Crystal	Space group	Case	Functional	Remark	Result
amorphous Al41Hf34Zr25 oxide	-	-	ML-r²SCAN with HSE06's shift	a learned potential made the glass; this method failed a lab check	predicted Tauc band gap 5.44 eV
HgBeTe2	Pmn21	vacancy on the Hg sublattice, at the defect's most favorable μ limit	ML-r²SCAN+rVV10 with HSE06 band edges	further charges may be stable	energy of defect formation with the Fermi level at the gap centre 0.02 eV
amorphous SiO$_{2}$–HfO$_{2}$ dielectric stack incorporating a layer of B–Li–O with cation fractions of 50% B and 50% Li	-	-	ML-r2SCAN meta-GGA	a learned potential made the glass; this method failed a lab check; the HfO2 is largely crystalline	threshold voltage shift ΔV$_{th}$ -0.714 V
OsW$_{5}$Ta$_{6}$	Immm	-	ML-r2SCAN meta-GGA	-	intrinsic resistivity at 300 K 6.2 μΩ·cm
CaAs$_{2}$O$_{6}$ (010) surface	Pbcn	-	ML-r2SCAN meta-GGA	-	IP 7.98 eV
Tl$_{3}$AgP$_{2}$Se$_{2}$	P$\bar{4}$m2	point defect N$_{\mathrm{P}}$	ML-HSE06 hybrid DFT	further charges may be stable	(0/-1) level relative to the valence band maximum 0.33 eV
In$_{0.0625}$Al$_{0.0625}$Ga$_{0.875}$N/GaN interface on a (10$\bar{1}$0) GaN substrate	-	-	ML-HSE06+SOC	this method failed a lab check	VBO (In$_{0.0625}$Al$_{0.0625}$Ga$_{0.875}$N − GaN) 0.01 eV
I4/mmm NbPd3(001) on Pm-3m BaSnO3(100)	-	-	ML-r²SCAN+rVV10	this method failed a lab check	work of interfacial separation 3.27 J/m2
BaLaS2F	P4/nmm	-	ML-HSE06 hybrid DFT	-	predicted band gap 1.80 eV
Bi$_{3}$In$_{4}$Ca$_{2}$ (201) surface	C2/m	-	ML-RPBE	-	DFT (RPBE) adsorption energy for N* 0.76 eV
PbTiO3/K0.5Na0.5NbO3 on LaAl0.75In0.25O3(001)	-	-	an ML model of a dielectric-dependent hybrid+SOC	this method failed a lab check	VBO (PbTiO$_{3}$ − K$_{0.5}$Na$_{0.5}$NbO$_{3}$) 1.26 eV
AlRhIrZr	F$\bar{4}$3m	-	ML-r2SCAN meta-GGA	-	unscreened plasma frequency 4.34 eV
Ni2Cu3	R-3m	-	ML-r2SCAN meta-GGA	-	unscreened plasma frequency 6.10 eV
Sc$_{3}$Cu$_{3}$SiPd$_{3}$C$_{4}$	Cmcm	-	ML-r2SCAN meta-GGA	-	formation energy -0.43 eV per atom
largely disordered HfNi deposited on Al$_{2}$O$_{3}$	-	-	ML-r2SCAN meta-GGA	a learned potential made the glass	work of separation W$_{sep}$ without relaxation 4.07 J/m2
GeSe monolayer on an Ag(111) electrode	-	-	ML-r²SCAN+rVV10 with HSE06 band edges	this method failed a lab check	barrier height Φ$_{Bn}$ 0.84 eV
Au(111) on Sr-ended SrHfO3(010) (orthorhombic perovskite structure)	-	-	ML-r²SCAN+rVV10 with HSE06 band edges	-	barrier height Φ$_{Bn}$ 3.70 eV
W$_{5}$Si$_{3}$(100) (I4/mcm)/BaB$_{2}$Se$_{6}$(001) (Cmce) stack	-	-	ML-r²SCAN+rVV10 with HSE06 band edges	this method failed a lab check	barrier height Φ$_{Bn}$ 1.27 eV
Mg2In7	P-3m1	-	ML-r2SCAN meta-GGA	-	predicted band gap 0.00 eV
amorphous Sb41Ga30Zn29 oxide	-	-	ML-r²SCAN+rVV10	a learned potential made the glass	ρ 5.78 g cm⁻³
CsNa2SbSe4	I-42m	-	ML-G0W0 with spin-orbit coupling	-	predicted band gap 3.21 eV
β-(In$_{0.25}$Ga$_{0.75}$)$_{2}$O$_{3}$/β-Al$_{0.25}$In$_{0.25}$Ga$_{1.5}$O$_{3}$ interface on a (010) β-In$_{0.25}$Ga$_{1.75}$O$_{3}$ substrate	-	-	an ML model of a dielectric-dependent hybrid+SOC	this method failed a lab check	CBO (β-Al$_{0.25}$In$_{0.25}$Ga$_{1.5}$O$_{3}$ − β-In$_{0.5}$Ga$_{1.5}$O$_{3}$) 0.43 eV
amorphous As45Sb9Se46	-	-	ML-HSE06 hybrid DFT	a learned potential made the glass	predicted band gap excluding tail states 1.96 eV
BN(100) (F$\bar{4}$3m)/Pb$_{2}$ZrTiO$_{6}$(110) (I4mm) [perovskite (100)]	-	-	ML-r²SCAN+rVV10 with HSE06 band edges	-	VBO (BN − Pb$_{2}$ZrTiO$_{6}$) 1.02 eV
Au$_{2}$GeO$_{3}$	P2$_{1}$2$_{1}$2$_{1}$	-	ML-r2SCAN meta-GGA	-	hole effective mass 1.13 m0
Zn$_{3}$Ag$_{2}$Hf	P6/mmm	-	ML-r2SCAN meta-GGA	-	formation energy -0.09 eV per atom
Ca$_{3}$CoGe$_{4}$Ir$_{2}$C$_{2}$	Immm	-	ML-r²SCAN+rVV10	-	formation energy -0.46 eV per atom
CaMnSnO4	Imma	(001) surface, from the bulk band edges	ML-r²SCAN+U	-	IP 4.39 eV
KAsHSe3	C2/m	-	ML-r²SCAN+rVV10	-	hole effective mass 0.83 m0
Hf3TiPt4	Pmm2	-	ML-r2SCAN meta-GGA	-	modulus of rigidity 55 GPa
Au$_{4}$Cu$_{6}$Pd$_{8}$Ru$_{9}$	Cm	-	ML-r2SCAN meta-GGA	-	modulus of rigidity 68 GPa
amorphous silicon aluminum tantalum oxide (Al/(Si+Al+Ta) = 0.31, Ta/(Si+Al+Ta) = 0.29)	-	-	ML-r2SCAN meta-GGA	a learned potential made the glass	formation energy per atom (ΔE$_{f}$) -2.96 eV per atom